Sm(HSiO2)3 (R3m) / ML-HSE06 / electronic dielectric constant 2.7
Si7Ni2Ir3 (P2_1/m), V_Ni migration, path: the easiest / ML-HSE06 on a learned potential's paths / migration energy ΔE_m 2.3 eV
Ti3BO (Pmn21), (103) surface / ML-r2SCAN+rVV10 / E_vac − E_F 3.6 eV
Ca4Sn2O9 (Cmcm) / ML-r2SCANh / electronic dielectric constant 3.4
SrLaSbSe (R3m), Sb on Se's site / ML-r2SCAN+rVV10 with HSE06 band edges (remark: further charges may be stable) / (0/−1) CTL above the VBM 0.0 eV
As0.1Sb0.07Se0.83 glass / ML-r2SCAN+D3 (remark: a learned potential made the glass) / estimated E_g (without band tails) 1.4 eV
amorphous Hf0.7Si0.3O2 on Ge / ML-r2SCAN with hybrid band edges (remark: a learned potential made the glass; this method failed a lab check) / conduction-edge offset (barrier for electrons) 3.1 eV
CaAg6Sn2 (P4/mmm) / ML-HSE06 / estimated band gap 0.0 eV
PdO2 (Pbca) / ML-r2SCAN+rVV10 (remark: without LO-TO splitting) / maximum zone-center phonon frequency (no LO-TO splitting) 720 cm-1
SrCl2 (P-3m1) / ML-r2SCAN+rVV10 / ΔE_f -2.8 eV atom⁻¹
MnPo (F-43m) / ML-HSE06 / estimated band gap 2.0 eV
tetragonal FeGa3(101) covered by cubic LaB6(111) / ML-r2SCAN+rVV10 with HSE06 band edges (remark: this method failed a lab check) / Schottky barrier height for electrons 0.4 eV
trigonal MgCl2(0001) deposited on orthorhombic PbBr2(101) / ML-r2SCAN+rVV10 (remark: this method failed a lab check) / W_sep 0.2 J/m^2
ZnO/Al0.125Ga0.875N on ZnO(0001) / ML-HSE06 + SOC (remark: this method failed a lab check) / ΔE_v (ZnO relative to Al0.125Ga0.875N) 0.1 eV
Ge4VS8 (C2/m) / ML-r²SCAN / plasma energy 1.2 eV
TlIn2I3 (P-3m1) / ML-r²SCAN / r2SCAN electronic dielectric constant 7.1
Cr (Im-3m), dilute Al solute / ML-r²SCAN / solution enthalpy referenced to the pure solute element -0.4 eV
CdCuAgGeS4 (Pm) / ML-r2SCAN+rVV10 / m_e* 0.16 m0
Mg2Ca2Sb2O (I4/mmm) / ML-r2SCAN and r2SCAN+rVV10 / electronic dielectric constant 9
ZnCN2 (I-42d) / ML-r²SCAN / electronic dielectric constant 3.5
C6H5N2NaO6 (C2) / ML-r2SCAN+rVV10 / m_h 6 m0
TiAl2/Si(110) interface, with interfacial Mo / ML-r²SCAN / interfacial energy 0.7 J/m^2
Mg14Zn3In24Bi7Sb (P-6m2) / ML-HSE06 / estimated band gap 0.0 eV
CePd2Sn2 (I4/mmm) / ML-PBEsol + SOC / room-temperature resistivity 34 micro-ohm cm
wurtzite-derived Zn2PN3(100) deposited on hexagonal MoTe2(0001) / ML-r2SCAN+rVV10 (remark: this method failed a lab check) / W_sep 0.5 J/m^2
Ca2GeO4 (I4/mmm), nitrogen on the oxygen site / ML-r2SCAN with HSE06 band edges (remark: further charges may be stable) / (0/−1) CTL above the VBM 2.0 eV
Ga0.56Sr0.44O1.28 glass / ML-r²SCAN (remark: a learned potential made the glass) / estimated band gap (tail states included) 3.4 eV
monolayer BiOCl on TaC(100) / ML-r2SCAN+rVV10 with HSE06 band edges (remark: this method failed a lab check) / Schottky barrier height for electrons -0.5 eV
amorphous Ge31Te27Se42 / ML-r²SCAN (remark: a learned potential made the glass) / static relative permittivity ε_r 13
KB11O17 (P6_3/mmc) / ML-r²SCAN / estimated band gap 6.4 eV
Ti2VMn2AlN4 (P-6m2) / ML-r²SCAN / ΔE_f -1.2 eV atom⁻¹
AgGaAl4S8 (F-43m) / ML-r²SCAN / isotopically pure average lattice thermal conductivity at room temperature (r2SCAN, BTE) 4 W/m-K